# ML estimates

ML-r2SCAN+rVV10 run on C3In9ClN4O7 (space group No. 2) finished: electron band mass = 0.6 m_0
ML-r2SCAN+U run on MnBrF (space group No. 11) finished: electron band mass = 0.5 m_0
ML-r²SCAN run on Pd3(AsO4)2 (space group No. 2) finished: electron band mass = 2.4 m_0
ML-r²SCAN run on Si(SeO3)2 (space group P21/c) finished: electron band mass = 2.5 m_0
ML-r2SCAN+U run on SrCo(AsO4)2 (space group C2/m) finished: electron band mass = 9 m_0
ML-r²SCAN run on RbKMgF4 (space group I4mm) finished: electron band mass = 0.5 m_0
ML-r2SCAN+rVV10 run on CaAgI3 (space group No. 12) finished: electron band mass = 0.5 m_0
ML-r²SCAN run on Fr4Ba3SrSe2O12 (space group No. 12) finished: electron band mass = 0.5 m_0